Crystal & Space group & Case & Method & Remark & Result \\
\hline
BiIn2O3F3 & P2_12_12 & - & ML-r2SCAN+rVV10 & - & predicted energy gap 2.7 eV \\
ZrTi4VN8 & Amm2 & neutral nitrogen vacancy, in the nitrogen-rich limit & ML-r²SCAN & - & energy of formation 0.7 eV \\
Ba3In2O6 & I4/mmm & substitutional potassium on the barium site & ML-r2SCAN with HSE06 band edges & further charges may be stable & acceptor ionization energy (0/-1) 0.3 eV \\
Ca14Hf2InN13 & C2 & - & ML-r²SCAN & without LO-TO splitting & highest-frequency Γ mode without LO–TO splitting 672 1/cm \\
NaTa7Nb2C9 & P1 & (01-1) slab & ML-r²SCAN & - & electron work function 3.3 eV \\
In2SiTe & I-42d & - & ML-r2SCAN and r2SCAN+rVV10 & - & static k value 16 \\
La3Pd & Pnma & - & ML-r²SCAN & - & bulk modulus 36 GPa \\
Gd2LuZrV2Ag6 & R3m & - & ML-r²SCAN & - & electrical resistivity at 300 K 57 μΩ cm \\
BaZrSi3O9 & P-6c2 & Ba migration by the interstitial mechanism, charge: 2, path: the easiest & ML-r2SCAN on a learned potential's paths & - & E_mig 2.9 eV \\
CdZn4Se5 & R3m & substitutional lithium on the zinc site & ML-HSE06 & further charges may be stable & acceptor ionization energy (0/-1) 0.1 eV \\
CdGa4As4Te & R3m & Cd vacancy, in the growth that favours it most & ML-r2SCAN+rVV10 with HSE06 band edges & further charges may be stable & defect formation energy with EF halfway between the VBM and CBM 0.6 eV \\
Mg3Sc2SiS4 & Cm & (011) slab & ML-r²SCAN & - & IP 4.1 eV \\